compound, space group, system, method, remark, result
HfTi2Cu4As4, "Pm, No. 6", -, ML-r²SCAN, -, density of states at the Fermi level 0.344 per eV per atom
orthorhombic TiSi(001)/hexagonal SrIn2P2(0001), -, -, ML-r2SCAN+rVV10, -, shortest nearest-neighbor distance across the interface 2.58 Å
BaSr3Ca6Mg2Se3N6, "P4/mmm, No. 123", -, ML-r²SCAN, -, highest zone-center longitudinal optical phonon frequency 591 1/cm
Cr2In2Ir2Pd9, "C2/m, No. 12", -, ML-r²SCAN, -, reflectance at 633 nm 65.3 %
Ba2CaPt4Ga3, "P-4m2, No. 115", -, ML-r²SCAN, -, maximum Drude plasma frequency 4.15 eV
KLiB2Se2S2, Pn-3m, -, ML-r2SCAN+rVV10, -, VB1–VB2 splitting 0.002 eV
K2Li4Mg3Si3S12, "P2_1, No. 4", 300 K, ML-r²SCAN, -, lattice thermal conductivity along [001] 0.94 W/m·K
Sc3AgSn3, C2/m, -, ML-r²SCAN, -, single-crystal elastic constant C13 49 GPa
InGa3Sb4, "P-43m, No. 215", -, ML-HSE, -, optical anisotropy Δn 0.003
ZrZnCo, "P-6m2, No. 187", -, ML-r²SCAN, -, ε2^inter(1.25 eV) 33.2
La3NS3, "C2/m, No. 12", -, ML-r2SCAN+rVV10, -, density 5.05 g cm⁻³
film of hexagonal Ti2AlC(0001) on wurtz-stannite AgCd2GaS4(100), -, -, ML-r2SCAN+rVV10 with HSE06 band edges, this method failed a lab check, EF − Ev at the interface 1.95 eV
holmium(III) phosphate, "I4_1/amd, No. 141", -, ML-r²SCAN, -, frequency of the highest phonon mode 1178 1/cm
Mg2TeS, "Cm, No. 8", -, ML-DD-r2SCANH with spin-orbit coupling, -, offset of the lowest direct gap above the band gap computed with DD-r²SCANH 0.000 eV
La5Ir6Cu, "Immm, No. 71", -, ML-r²SCAN, -, CIE L* 77.7
RbAlO2, Fd-3m, -, ML-r²SCAN, -, VB1–VB2 splitting 0.000 eV
Cs5K10Ga6Pd2Pt, "I4/mcm, No. 140", -, ML-r²SCAN, -, reflectance at 450 nm 35.7 %
Zr4NiBi2, "I4/mcm, No. 140", -, ML-r²SCAN, -, ρ·λ 29.7 ×10⁻¹⁶ Ω m²
C8H5BrO3, "P2_1/c, No. 14", -, ML-HSE, -, estimated direct band gap 3.29 eV
RbBa3NdO6, "R-3c, No. 167", 300 K, ML-r²SCAN, -, percentage contribution of tunneling to thermal conductivity 14.4
ZrTi7Cu11, C2/m, -, ML-r²SCAN, -, ρ·λ 26.5 ×10⁻¹⁶ Ω m²
Ag3Zn, P-6m2, -, ML-r²SCAN, -, density of states at the Fermi level 0.263 per eV per atom
Eu3Hf3Sb4, "P-31m, No. 162", -, ML-r²SCAN, -, speed of sound (longitudinal) 3.56 km s⁻¹
Sr3Zn9In2Co3Bi, P4/nmm, -, ML-r²SCAN, -, daylight transmission at 10 nm thickness 22.3 %